Q: What does ML-r2SCAN+rVV10 give for the (110) surface of F5SbSr (No. 63)?
A: The ionization energy is 7.1 eV.

Q: What does ML-r2SCAN+rVV10 give for amorphous Sr52Si28Ta20 oxide (remark: a learned potential made the glass)?
A: The Young's modulus is 64 GPa.

Q: What does ML-r2SCAN+rVV10 with HSE06 band edges give for silicon replacing arsenic (SiAs) in As6Cs8KMg3SbZn3 (No. 1) (remark: further charges may be stable)?
A: The transition level above valence band (0/-1) is 0.7 eV.

Task: estimate the ML-r2SCAN with HSE06 band edges result for Cu vacancy in CuGa3As2Se2 (P-4m2) (in the growth that favours it most) (remark: further charges may be stable).
Answer: formation energy with Fermi level in mid gap 0.1 eV

Q: What does ML-r2SCAN give for amorphous Ta2O5–HfO2–Nb2O5 (36.7 mol% Ta2O5, 43.8 mol% HfO2, 19.5 mol% Nb2O5) (remark: a learned potential made the glass)?
A: The static dielectric constant is 19.

Task: estimate the ML-r2SCAN result for crystalline MoRu on amorphous SiO2 (remark: a learned potential made the glass; this method failed a lab check).
Answer: effective work function 4.3 eV

Task: estimate the ML-r2SCAN with HSE06 band edges result for the GaN(000-1)/Sc interface (remark: this method failed a lab check).
Answer: electron barrier 0.3 eV

Task: estimate the ML-r2SCAN result for the InGaAs2(001)/WC interface.
Answer: interface energy 2.5 J/m²